Crystal	Theory	Remark	Modulus of elasticity [GPa]
amorphous W83Mg17	ML-DFT (r2SCAN)	a learned potential made the glass; the modulus is about 15% above a fully relaxed glass's	172
amorphous Si80Mo20 oxynitride with 59% N	ML-r2SCAN+rVV10	a learned potential made the glass	161
amorphous Co60P23As17	ML-DFT (r2SCAN)	a learned potential made the glass; the modulus is about 15% above a fully relaxed glass's	139
amorphous Na0.54Hf0.46O0.91N0.186	ML-r2SCAN+rVV10	a learned potential made the glass	80